Surrogate-model predictions

ML-estimated HSE06 run on monoclinic HfO2, interstitial Li next to an extra, interstitial Mn atom finished: binding energy of the complex formed via Li_i(+1) + Mn_i(-1) → Li_i–Mn_i(0) = 0.56 eV
ML-HSE06 run on α-quartz SiO2, Li on Si's site next to N on O's site finished: binding energy of the complex formed via Li_Si(-1) + N_O(0) → Li_Si–N_O(-1) = 2.65 eV
ML-estimated HSE06 run on beta-Ga2O3 (space group C2/m), first-neighbour pair formed by P at a site normally held by O and the Ga-on-O substitution finished: complex binding energy, Ga_O(+1) + P_O(+1) → Ga_O–P_O(+2) = 2.26 eV
surrogate HSE06 run on 4H-SiC (space group P63mc), complex of O substituting for C and an extra Mn atom between lattice sites at nearest-neighbour separation finished: energy lowering upon pairing, O_C(0) + Mn_i(0) → O_C–Mn_i(0) = 1.75 eV
ML-HSE06 run on wurtzite GaN, Zn replacing a Ga atom beside an I_N substitution finished: binding energy when E_F lies at the conduction band's bottom = 1.08 eV
surrogate HSE06 run on α-Al2O3, C on O's site next to interstitial Be finished: binding energy (positive if they attract) (between neutral defects) = 6.88 eV
surrogate HSE06 run on Hf0.5Zr0.5O2 in hafnia's polar orthorhombic form, with Hf and Zr in alternate (001) planes, H atom at an interstitial site beside Ca in place of one Hf atom finished: binding energy in the neutral charge state = 4.37 eV
ML-estimated HSE06 run on tetragonal rutile SnO2, Nb_Sn-Mn_i complex finished: pair binding energy for a Fermi level at the valence band's top = -1.1 eV
estimated HSE06 run on bixbyite Y2O3, Ag on Y's site next to In on Y's site finished: binding energy of the -2 complex = 0.15 eV
surrogate HSE06 run on bulk hexagonal BN, single Si atom replacing N and Ca occupying one B site on neighbouring sites finished: binding energy for Ca_B(-1) + Si_N(+1) → Ca_B–Si_N(0) = 2.45 eV
ML-HSE06 run on bixbyite In2O3 (space group Ia-3), Cl on O's site next to interstitial vanadium (V, which isn't a vacancy) finished: association energy for (Cl_O-vanadium_i)••• formed from Cl_O• + vanadium_i•• (isolated defects minus complex) = -0.82 eV
estimated HSE06 run on silicon, Se on Si's site next to interstitial Na finished: complex binding energy, Se_Si(0) + Na_i(+1) → Se_Si–Na_i(+1) = 0.48 eV
estimated HSE06 run on wurtzite AlN, C occupying one N site as a nearest neighbour of Mn on the Al sublattice finished: binding energy (positive if they attract) (Fermi level at mid-gap) = 0.2 eV
ML-estimated HSE06 run on zinc-blende GaAs, Cl on the As site next to interstitial Cu finished: binding energy with the Fermi level at the conduction band's bottom = 0.82 eV
ML-estimated HSE06 run on zinc-blende InP, As on P's site next to interstitial C finished: binding energy at E_F = the valence band's top = 0.35 eV
ML-estimated HSE06 run on hafnon (HfSiO4), C_Si-P_Hf pair finished: binding energy (positive if they attract) (C_Si(+1) + P_Hf(+1) → C_Si–P_Hf(+2)) = 0.58 eV
estimated HSE06 run on monoclinic ZrO2, In on Zr's site next to interstitial C finished: binding energy (positive if they attract) (In_Zr(-1) + C_i(+1) → In_Zr–C_i(0)) = 0.58 eV
surrogate HSE06 run on zinc-blende AlAs, Ba at a site normally held by Al and one H atom in an interstitial position on neighbouring sites finished: binding energy of the pair in charge state 0 = 1.1 eV
ML-estimated HSE06 run on rutile GeO2, one Be atom in an interstitial position in the first coordination shell of the La_Ge substitutional defect finished: energy released by the reaction La_Ge(-1) + Be_i(+2) → La_Ge–Be_i(+1) = 1.16 eV
ML-HSE06 run on cubic Sc2O3 (space group Ia-3), Sr-on-Sc substitution in the first coordination shell of one Re atom in place of a host Sc atom finished: binding energy (positive if they attract) (Re_Sc(+1) + Sr_Sc(-1) → Re_Sc–Sr_Sc(0)) = 0.45 eV
ML-HSE06 run on antiferrodistortive SrTiO3, complex of substitutional O on the Ti site and the C_Sr substitutional defect at nearest-neighbour separation finished: binding energy of the +3 complex = 0.79 eV
ML-HSE06 run on MgO (space group Fm-3m), substitutional Ca on the Mg site directly beside Te substituting for O finished: binding energy for Ca_Mg(0) + Te_O(+4) → Ca_Mg–Te_O(+4) = 0.45 eV
ML-HSE06 run on zinc-blende GaP, vacancy on the Ga sublattice with a single Mn atom replacing Ga as its nearest neighbour finished: binding energy (positive if they attract) (Mn_Ga(-1) + v_Ga(-1) → Mn_Ga–v_Ga(-2)) = 0.2 eV